Machine-learning estimates for real and hypothetical materials:

CaC₂F₆ (#2), (001) surface by ML-r2SCAN+rVV10 -> ionization energy 7.74 eV
Cr₂O₂(TeO₃) (#2), (001) surface by ML-DFT-r2SCAN -> ionization energy 4.29 eV
Mg₉In₇Ga₇GeS₃₂ (#35), (110) surface by ML-DFT-r2SCAN -> ionization energy 6.16 eV
Na₂Ra₄Ti₅O₁₄Cl₂ (#42), (100) surface by ML-r2SCAN+rVV10 -> ionization energy 6.20 eV